This document contains no calculations or measurements, only machine-learned estimates of what each named method would give. Some random noise has been added.

Question: For Al occupying one Si site sitting between the Sc film and the Si(001) surface (remark: an idealized interface), what is the interfacial segregation energy in surrogate r2SCAN? Answer: about -1.23 eV.
Applied to an added F atom on top of the layer paired with an adsorbed Al atom at nearest-neighbour distance in monolayer MoS2, surrogate HSE06 gives the binding energy (drop in energy from two distant neutral defects to one neutral pair) as 4.6 eV.
With the surrogate HSE06 functional, the stepwise interstitial binding energy for Cr at an interstitial site added to the vacancy-centred S2V cluster in Ge (Fd-3m) (remark: all defects neutral) works out to 2.77 eV.
Surrogate r2SCAN+rVV10 predicts the relaxed work of separation for W(110) on B-ended aluminium diboride-type HfB2(0001) with C at 1 monolayer coverage where the two meet (remark: this method has passed no lab check, and failed one on pairs that react) to be about 2.7 J/m².
With the surrogate HSE06 functional, the pair binding strength (energy by which the neutral pair lies below its separate neutral constituents) for the nearest-neighbour configuration of Se at a site normally held by Si and one Ni atom in an interstitial position in SiGe (F-43m) works out to 0.5 eV.
With the surrogate r2SCAN functional, the bulk-to-interface segregation energy for the Ni interstitial placed at the Y2Au-on-Ge(001) interface (remark: an idealized interface) works out to about -1.8 eV.
System: the B-on-Ge substitution paired with one Hf atom in an interstitial position at nearest-neighbour distance in germanium (remark: all defects neutral); functional: surrogate HSE06; defect-defect binding energy: 1.58 eV.
For reference, the surrogate HSE06 defect-defect binding energy for the Mn_i defect and an extra B atom between lattice sites in adjacent positions in the rutile GeO2 lattice (remark: all defects neutral) is -0.70 eV.
Estimated segregation energy (best interface site versus semiconductor bulk, negative values favour pile-up) for the B_Ge substitutional defect located at the Ge(111)/NiSi (MnP type) boundary (remark: an idealized interface) (surrogate r2SCAN): about -0.3 eV.
